Estimates, from a fitted model

# ML-estimated E_g [eV]; ML-estimated bulk modulus [GPa]; ML-estimated energy of formation [eV/atom]
Ti0.0544Eu1.7576H2.618Br: 2.0, 33, -1.22
Li1.6Ga2Ag0.4GeS6: 3.2, 40, -0.93
SrAg2GeO4: 2.1, 80, -1.64
Si3N3.99Al0.01: 5.2, 260, -1.22
Pb0.9Sn0.1Se0.94Te0.06: 0.13, 51, -0.48
Ba2Zn0.2In0.12B1.88S5.2: 3.3, 34, -1.43
Mo0.9Nb0.1S2: 1.6, 57, -0.98
Gd0.5Sc1.5Se3 [Cmcm]: 1.1, 67, -1.94
SnNb1.84Ta0.16O6: 2.5, 120, -2.55
Al3Tl5SnTe6Se3: 1.1, 21, -0.52
NaO6P0.2ScSe1.8: 5.3, 45, -2.02
InCaNaSi2O7: 5.2, 100, -2.88
Mo2WBaO9: 1.9, 64, -2.34
WIrRb2O6: 1.0, 110, -1.83
Cs2Hg3Pb2S8 [Aea2]: 2.0, 21, -0.55
Ag2Tl2B10O17: 3.5, 47, -2.22